orthorhombic Cs₂Li₂HfTe₄ (space group C222) by ML-HSE06 -> predicted least direct gap 2.74 eV
monoclinic CsU₂(PO₄)₃ (space group P2₁/c) by ML-HSE06 -> predicted least direct gap 3.41 eV
orthorhombic AgGa₂SbSe₂ (space group Cmc2₁) by ML-HSE06 -> predicted least direct gap 0.94 eV
trigonal Tl₂GeI₂Cl₄ (space group P3̄) by ML-HSE06 -> predicted least direct gap 2.22 eV
triclinic KRb₃Ba₄Ru₄O₁₆ (space group P1̄) by ML-HSE06 -> predicted least direct gap 2.22 eV
rhombohedral BaCeBr₆ (space group R3̄) by ML-r2SCAN+rVV10 -> predicted least direct gap 1.41 eV
triclinic N₆H₉O₉P₃ (space group P1̄) by ML-HSE06 -> predicted least direct gap 6.98 eV
rhombohedral NaHg₃NpO₆ (space group R3̄c) by ML-HSE06 -> predicted least direct gap 3.03 eV
monoclinic CsLaS₂ (space group C2/c) by ML-HSE06 -> predicted least direct gap 3.52 eV
triclinic Ga₃Co₅O₁₂ (space group P1) by ML-HSE06 -> predicted least direct gap 3.64 eV
monoclinic C₁₁H₁₅Cl₆SO₃ (space group P2₁) by ML-HSE06 -> predicted least direct gap 4.15 eV
rhombohedral Rh(OH)O (space group R3m) by ML-HSE06 -> predicted least direct gap 3.52 eV
orthorhombic BiGaTe₃ (space group Pmn2₁) by ML-r2SCAN+rVV10 -> predicted least direct gap 0.85 eV
triclinic LiMoRe₂O₆ (space group P1̄) by ML-r2SCAN+rVV10 -> predicted least direct gap 0.86 eV
trigonal HgH₁₆C₄S₅N₁₀O₈ (space group P312) by ML-r2SCAN+rVV10 -> predicted least direct gap 3.51 eV
monoclinic NaIrO₄ (space group C2/c) by ML-HSE06 -> predicted least direct gap 1.73 eV
tetragonal BaLaCdNbO₆ (space group I4/mmm) by ML-r2SCAN+U -> predicted least direct gap 3.44 eV
triclinic Sr₂CoMoO₆ (space group P1̄) by ML-HSE06 -> predicted least direct gap 2.43 eV
orthorhombic Ti₄Br₇Cl₈F (space group Cmmm) by ML-HSE06 -> predicted least direct gap 2.47 eV
orthorhombic MgPdS₃ (space group Fddd) by ML-HSE06 -> predicted least direct gap 1.30 eV
MgGeSb2 (space group I-42d) by ML-HSEsol -> predicted least direct gap 1.00 eV
orthorhombic Zn(NH₂)F (space group Pmm2) by ML-HSE06 -> predicted least direct gap 4.74 eV
monoclinic Gd₂CuVO₆ (space group P2₁/c) by ML-HSE06 -> predicted least direct gap 1.98 eV
orthorhombic Al₄SnO₇ (space group Pmn2₁) by ML-r2SCAN -> predicted least direct gap 4.30 eV
tetragonal LiFeInCl₆ (space group P4₂nm) by ML-r2SCAN+U -> predicted least direct gap 2.67 eV
In3Sc5O12 (space group Pm) by ML-HSE06 -> predicted least direct gap 4.13 eV
triclinic Ca₂WSe₃ (space group P1̄) by ML-r2SCAN+rVV10 -> predicted least direct gap 1.07 eV
rhombohedral Ag₃PSe₃ (space group R3c) by ML-r2SCAN -> predicted least direct gap 1.43 eV
CoPTe (space group Pca21) by ML-r2SCAN -> predicted least direct gap 0.94 eV
cubic Th₃As₄ (space group I4̄3d) by ML-r2SCANh -> predicted least direct gap 0.90 eV
orthorhombic NaLaZnS₃ (space group Cmcm) by ML-HSE06 -> predicted least direct gap 3.46 eV
CaNSe2 (space group P-1) by ML-HSE06 -> predicted least direct gap 1.89 eV